Surrogate-model predictions

According to ML-estimated HSE06, a Ga-on-Sc substitution neighboring a C-on-O substitution (Ga<sub>Sc</sub>–C<sub>O</sub>) in cubic scandia (Ia-3, No. 206) (remark: shallow levels aren't counted) has a transition level above valence band (+6/+4) of 1.98 eV. At the ML-HSE06 level, Nb on Hf's site next to interstitial Cr in monoclinic HfO2 (P21/c) (remark: shallow levels aren't counted) shows a transition level above valence band (+2/+1) of 3.21 eV. At the ML-estimated HSE06 level, a vacancy of Si next to interstitial Li in Si2N2O (Cmc21) (remark: shallow levels aren't counted) shows a transition level above valence band (+1/0) of 1.22 eV. According to estimated HSE06, a Se-on-O substitution neighboring a Sb-on-Al substitution (Se<sub>O</sub>–Sb<sub>Al</sub>) in θ-aluminum oxide (remark: shallow levels aren't counted) has a transition level above valence band (+4/+2) of 0.17 eV. At the surrogate HSE06 level, a Hf-on-In substitution neighboring a Be-on-In substitution (Hf<sub>In</sub>–Be<sub>In</sub>) in bixbyite indium(III) oxide (Ia-3, No. 206) (remark: shallow levels aren't counted) shows a transition level above valence band (+1/0) of 0.82 eV. According to estimated HSE06, a Mn-on-Zr substitution neighboring a C-on-Zr substitution (Mn<sub>Zr</sub>–C<sub>Zr</sub>) in m-zirconium dioxide (remark: shallow levels aren't counted) has a transition level above valence band (+3/+2) of 0.48 eV. According to ML-HSE06, a Re-on-Si substitution neighboring an As-on-N substitution (Re<sub>Si</sub>–As<sub>N</sub>) in β-silicon nitride (remark: shallow levels aren't counted) has a transition level above valence band (0/-1) of 3.96 eV. At the estimated HSE06 level, Au on Si's site next to C on Si's site in 4H-SiC (P63mc) (remark: shallow levels aren't counted) shows a transition level above valence band (+1/0) of 0.18 eV. At the surrogate HSE06 level, a Sc-on-Ga substitution neighboring an Ag-on-Ga substitution (Sc<sub>Ga</sub>–Ag<sub>Ga</sub>) in wurtzite gallium(III) nitride (P6<sub>3</sub>mc, No. 186) (remark: shallow levels aren't counted) shows a transition level above valence band (+1/0) of 0.13 eV. According to ML-HSE06, a S-on-O substitution neighboring a P-on-O substitution (S<sub>O</sub>–P<sub>O</sub>) in monoclinic gallium(III) oxide (remark: shallow levels aren't counted) has a transition level above valence band (+5/+3) of 1.21 eV. According to ML-HSE06, a Ta-on-Be substitution neighboring a N-on-O substitution (Ta<sub>Be</sub>–N<sub>O</sub>) in wurtzite beryllia (P6<sub>3</sub>mc, No. 186) (remark: shallow levels aren't counted) has a transition level above valence band (+1/0) of 5.21 eV. According to ML-predicted HSE06, Hf on Ga's site next to Li on Zn's site in InGaZnO4 (P2/m) (an ordered alloy) (remark: shallow levels aren't counted) has a transition level above valence band (+1/0) of 0.23 eV. According to surrogate HSE06, a N-on-As substitution neighboring a Ge-on-B substitution (N<sub>As</sub>–Ge<sub>B</sub>) in cubic boron arsenide (remark: shallow levels aren't counted) has a transition level above valence band (0/-1) of 1.71 eV. According to ML-predicted HSE06, an interstitial Li atom neighboring a vacant F site (Li<sub>i</sub>–Va<sub>F</sub>) in fluorite calcium fluoride (remark: shallow levels aren't counted) has a transition level above valence band (+2/+1) of 6.6 eV. At the ML-predicted HSE06 level, Mn on Al's site next to a vacancy of Al in wurtzite AlN (P63mc) (remark: shallow levels aren't counted) shows a transition level above valence band (+2/+1) of 0.55 eV. At the ML-estimated HSE06 level, a substitutional Zn atom neighboring a substitutional Cd atom (Zn<sub>Ge</sub>–Cd<sub>Ge</sub>) in diamond-cubic germanium (Fd-3m, No. 227) (remark: shallow levels aren't counted) shows a transition level above valence band (-2/-3) of 0.5 eV. At the ML-HSE06 level, an interstitial F atom neighboring a Mg-on-B substitution (F<sub>i</sub>–Mg<sub>B</sub>) in h-boron nitride (remark: shallow levels aren't counted) shows a transition level above valence band (+2/+1) of 0.09 eV. At the ML-estimated HSE06 level, Ag on Zn's site next to a vacancy of Zn in wurtzite ZnO (P63mc) (remark: shallow levels aren't counted) shows a transition level above valence band (+1/0) of 0.39 eV. At the ML-predicted HSE06 level, an interstitial Co atom neighboring an Al-on-Ge substitution (Co<sub>i</sub>–Al<sub>Ge</sub>) in tetragonal germania (remark: shallow levels aren't counted) shows a transition level above valence band (+1/0) of 2.87 eV. According to ML-HSE06, a Li-on-Hf substitution neighboring a Be-on-Hf substitution (Li<sub>Hf</sub>–Be<sub>Hf</sub>) in HZO (Pc, No. 7) (an ordered alloy) (remark: shallow levels aren't counted) has a transition level above valence band (0/-1) of 1.24 eV. According to ML-estimated HSE06, interstitial F next to interstitial O in zinc-blende ZnS (F-43m) (remark: shallow levels aren't counted) has a transition level above valence band (0/-1) of 0.78 eV. According to surrogate HSE06, a substitutional Zn atom neighboring a substitutional B atom (Zn<sub>C</sub>–B<sub>C</sub>) in carbon (Fd-3m, No. 227) (remark: shallow levels aren't counted) has a transition level above valence band (-1/-2) of 3.89 eV. According to ML-estimated HSE06, a substitutional Sb atom neighboring a substitutional Mg atom (Sb<sub>Si</sub>–Mg<sub>Si</sub>) in c-silicon (remark: shallow levels aren't counted) has a transition level above valence band (+1/0) of 0.17 eV.